| Crystal | Functional | Remark | Density [g/cm³] |
|---|---|---|---|
| a-Si0.62Al0.25Ca0.13O1.745 | ML-r2SCAN+rVV10 | a learned potential made the glass | 2.5 |
| a-Zr0.41Te0.15S0.44 | ML-r2SCAN+rVV10 | a learned potential made the glass | 5.1 |
| amorphous Si64N36 oxynitride with 34% N | ML-r2SCAN+rVV10 | a learned potential made the glass | 3.1 |
| a-La0.41Zr0.3Hf0.29O1.795 | ML-r2SCAN+rVV10 | a learned potential made the glass | 6.9 |
| a-Mo0.19W0.13Ti0.09Te0.59 | ML-r2SCAN meta-GGA | a learned potential made the glass | 7.1 |
| a-Ta0.89B0.11O2.39 | ML-r2SCAN+rVV10 | a learned potential made the glass | 7.0 |
| amorphous Si16Se56Te28 | ML-r2SCAN+rVV10 | a learned potential made the glass | 4.3 |
| amorphous Sn48In28Fe24 oxide | ML-r2SCAN+rVV10 | a learned potential made the glass | 6.4 |
| a-Al0.73Pb0.27O1.365 | ML-r2SCAN+rVV10 | a learned potential made the glass | 4.9 |
| amorphous Ge11As9Ga80 | ML-r2SCAN+rVV10 | a learned potential made the glass | 5.6 |
| W0.43Fe0.24Al0.21Cu0.12 metallic glass | ML-r2SCAN meta-GGA | a learned potential made the glass | 12.4 |
| amorphous Ge37Si29Se34 | ML-r2SCAN+rVV10 | a learned potential made the glass | 4.2 |
| amorphous Mo91Na9 oxide | ML-r2SCAN+rVV10 | a learned potential made the glass | 4.5 |
| amorphous In96Mg4 oxide | ML-r2SCAN+rVV10 | a learned potential made the glass | 6.8 |
| amorphous Si85Co15 oxynitride with 69% N | ML-r2SCAN+rVV10 | a learned potential made the glass | 3.2 |
| amorphous B70Al30 oxide | ML-r2SCAN+rVV10 | a learned potential made the glass | 2.2 |